{"compound": "amorphous Ta₀.₉Nb₀.₁O₂.₅ in contact with GaP", "method": "ML-r2SCAN with hybrid band edges", "remark": "a learned potential made the glass; this method failed a lab check", "electron injection barrier [eV]": 0.5}
{"compound": "MgI₂(0001) (P-3m1)/Zn₂SnO₄(001) (Imma) [spinel (100)] junction", "method": "ML-r2SCAN+rVV10", "remark": "this method failed a lab check", "work of separation per unit area [J/m²]": 0.4}